| Formula | Symmetry | Functional | Result |
|---|---|---|---|
| Ca$_{4}$NiSn$_{8}$ | Pmm2, No. 25 | ML-DFT (r2SCAN) | plasma energy 4.35 eV |
| Ni$_{2}$Pd$_{2}$Au | P4/mmm, No. 123 | ML-DFT (r2SCAN) | plasma energy 5.85 eV |
| SrLa$_{2}$InN | P4/mmm, No. 123 | ML-r2SCAN+rVV10 | plasma energy 1.70 eV |
| NbPdSn | Pnma | ML-DFT (r2SCAN) | plasma energy 2.61 eV |
| CaNb5O8 | P4/m | ML-DFT (r2SCAN) | plasma energy 2.11 eV |
| Ga$_{4}$Cu$_{3}$Pd$_{2}$Rh$_{4}$ | Cm, No. 8 | ML-DFT (r2SCAN) | plasma energy 4.11 eV |
| Ga$_{6}$BiAs$_{2}$Pt$_{9}$ | Pmmm, No. 47 | ML-DFT (r2SCAN) | plasma energy 4.91 eV |
| Nb$_{5}$Sn$_{6}$IrRh$_{4}$Au$_{6}$ | C2/m, No. 12 | ML-DFT (r2SCAN) | plasma energy 2.06 eV |
| Co5Ni3Al18 | Cm | ML-DFT (r2SCAN) | plasma energy 3.14 eV |
| LaYSn$_{4}$Bi$_{4}$Pd$_{30}$ | P3m1, No. 156 | ML-r2SCAN, from the Fermi surface | average plasma frequency 2.53 eV |
| TiRh$_{2}$Mg | P4/mmm, No. 123 | ML-DFT (r2SCAN) | plasma energy 2.69 eV |
| Ba2Mn5Ge4 | C2/m | ML-DFT (r2SCAN) | plasma energy 1.48 eV |
| ScAl$_{8}$Bi$_{7}$P$_{4}$ | P$\bar{1}$, No. 2 | ML-DFT (r2SCAN) | plasma energy 2.62 eV |
| Sr$_{3}$YO$_{8}$ | R3m, No. 160 | ML-DFT (r2SCAN) | plasma energy 1.16 eV |
| BaZnNi | Imm2, No. 44 | ML-DFT (r2SCAN) | plasma energy 3.23 eV |
| TaNbCrRu | F-43m | ML-DFT (r2SCAN) | plasma energy 3.89 eV |
| YScIrNi | P4mm, No. 99 | ML-DFT (r2SCAN) | plasma energy 5.15 eV |
| MgZrPd6 | P4/mmm | ML-DFT (r2SCAN) | plasma energy 4.22 eV |
| V$_{18}$GaNi$_{2}$P$_{3}$ | Im$\bar{3}$m, No. 229 | ML-DFT (r2SCAN) | plasma energy 2.32 eV |
| Pd$_{3}$Cu$_{3}$In$_{2}$ | Pmmm, No. 47 | ML-DFT (r2SCAN) | plasma energy 5.57 eV |
| La$_{3}$Au$_{4}$Co$_{4}$ | Immm, No. 71 | ML-DFT (r2SCAN) | plasma energy 2.26 eV |
| Mg$_{5}$PdAg$_{4}$ | P4/mmm, No. 123 | ML-DFT (r2SCAN) | plasma energy 7.76 eV |
| Mn$_{5}$Ga$_{6}$Ge$_{4}$ | P4/mmm, No. 123 | ML-DFT (r2SCAN) | plasma energy 3.20 eV |
| BaNiIn$_{6}$ | P4/mmm, No. 123 | ML-DFT (r2SCAN) | plasma energy 4.80 eV |